A machine-learned model estimated all of the following values to approximate the stated functional; they are not calculations or measurements. Some random noise has been added.

If you need the binding energy (positive if they attract) (between neutral defects) for a ruthenium–niobium defect pair (Ru_Si–Nbᵢ) in diamond cubic Si, surrogate DFT-HSE06 gives 2.29 eV.
For boron in an interstitial position complexed with oxygen-site bismuth in alpha-Al2O3 (R-3c), surrogate DFT-HSE06 gives the complex binding energy for neutral defects (energy cost of separating the pair) as 5.7 eV.
For the vacancy-dopant cluster Sb2BV in Ge, the total complex binding energy (summed formation energies of the neutral constituents minus that of the neutral cluster) at the surrogate DFT-HSE06 level of theory is 3.05 eV.
Note on the copper-gallium pair (Cu(Ge)–Ga(Ge)) in diamond-cubic Ge: pairing energy (neutral pair from neutral constituents, energy released on pairing) with surrogate DFT-HSE06 is about 0.3 eV.
When α-Ge containing the Na_i defect attached to a vacant site bordered by three N in substitutional positions is treated with surrogate DFT-HSE06, the incremental binding energy (separate cluster and interstitial minus the combined complex, all neutral) is 3.4 eV.
